crystalline HfNb/a-HfSiO4, with 7 O/nm² at the interface was studied in ML-DFT (r2SCAN) (remark: a learned potential made the glass), where its unrelaxed work of adhesion equals 1.87 J/m2. Within ML-DFT (r2SCAN), Fe3Ta on amorphous HfO2 (remark: a learned potential made the glass) is found to have an unrelaxed work of adhesion of 2.92 J/m2. Within ML-DFT (r2SCAN), largely disordered CuBi/a-ZrO2, with 7 O/nm² at the interface (remark: a learned potential made the glass) is found to have an unrelaxed work of adhesion of 2.28 J/m2. largely disordered Lu/a-HfSiO4 was studied in ML-DFT (r2SCAN) (remark: a learned potential made the glass), where its unrelaxed work of adhesion equals 4.14 J/m2. Within ML-DFT (r2SCAN), largely disordered CaMo/a-HfSiO4 (remark: a learned potential made the glass) is found to have an unrelaxed work of adhesion of 3.03 J/m2. largely disordered MgAg on amorphous Al2O3 was studied in ML-DFT (r2SCAN) (remark: a learned potential made the glass), where its unrelaxed work of adhesion equals 2.00 J/m2. Within ML-DFT (r2SCAN), largely disordered PtW/a-HfO2, with 2 O/nm² at the interface (remark: a learned potential made the glass) is found to have an unrelaxed work of adhesion of 3.05 J/m2. Within ML-DFT (r2SCAN), Ir3Bi/a-ZrO2 (remark: a learned potential made the glass) is found to have an unrelaxed work of adhesion of 0.30 J/m2. largely disordered RuZr/a-HfSiO4, with 2 O/nm² at the interface was studied in ML-DFT (r2SCAN) (remark: a learned potential made the glass), where its unrelaxed work of adhesion equals 2.82 J/m2. Within ML-DFT (r2SCAN), crystalline MoRe/a-ZrO2 (remark: a learned potential made the glass) is found to have an unrelaxed work of adhesion of 2.89 J/m2. CoPd/a-HfO2, with 7 O/nm² at the interface was studied in ML-DFT (r2SCAN) (remark: a learned potential made the glass), where its unrelaxed work of adhesion equals 2.47 J/m2. Mo3La on amorphous ZrO2 with 4.5 O/nm² between them was studied in ML-DFT (r2SCAN) (remark: a learned potential made the glass), where its unrelaxed work of adhesion equals 3.38 J/m2.